Surrogate-model predictions

tetragonal RuIn3(101) on a cubic HfO2(110) substrate by estimated r²SCAN+rVV10 => separation work 0.93 J/m2